These calculated values have been blurred a little, so none is exact.

The approximate HSE06 number for the metastable transition level ε(-1/-2) measured down from the CBM of a complex of a H interstitial and a Ge-for-Al substitution in aluminum nitride (AlN) is about 0.37 eV.
In the approximate HSE06 description of a complex of an O-site vacancy and a Si-for-Hf substitution in hafnium zirconium oxide (HfZrO4) (Pc, long-range-ordered alloy), the metastable transition level ε(+1/0) measured down from the CBM is 1.24 eV.
Going by approximate HSE06, the metastable transition level ε(-2/-3) measured down from the CBM for Sn on Hf's site next to Y on Hf's site in monoclinic HfO2 (P21/c) should be 1.29 eV.
Applied to a complex of an O-site vacancy and a B-for-Be substitution in wurtzite BeO (remark: B_Be–v_O can rearrange into a lower defect), approximate HSE06 gives the metastable transition level ε(+2/+1) measured down from the CBM as 6.06 eV.
The approximate HSE06 result for the metastable transition level ε(+1/0) measured down from the CBM of C on N's site next to Y on Al's site in wurtzite AlN (P63mc) is about 5.2 eV.
System: a complex of a H interstitial and an In-site vacancy in bixbyite In2O3 (Ia-3); functional: approximate HSE06; metastable transition level ε(-1/-2) measured down from the CBM: about 1.10 eV.
With exchange and correlation described by approximate HSE06, the metastable transition level ε(+3/+2) measured down from the CBM for a complex of a Cl-for-O substitution and a C-for-O substitution in monoclinic ZrO2 (P2_1/c) (remark: a level of C_O–Cl_O may be missing) is 2.08 eV.
Based on approximate HSE06, the metastable transition level ε(+4/+3) measured down from the CBM for a complex of an Y-for-Hf substitution and a N-for-O substitution in hafnium oxide (HfO2) (Pca2_1) (remark: N_O–Y_Hf(+4) has rearranged away from the named sites; N_O–Y_Hf(+4) may not be converged) is estimated at 4.90 eV.
Here the metastable transition level ε(+1/0) measured down from the CBM for a complex of a Cl interstitial and Sb on a lattice site in Si is given by approximate HSE06 as 0.4 eV.
Property: metastable transition level ε(+6/+5) measured down from the CBM; system: N on O's site in hexagonal La2O3 (P-3m1) (remark: the host may rearrange around N_O(+5); N_O(+5) may not be converged); approximate HSE06 value: about 5.1 eV.
The approximate HSE06 metastable transition level ε(+1/0) measured down from the CBM for a complex of a S-for-N substitution and a B-for-Al substitution in aluminum nitride (AlN) is about 0.74 eV.
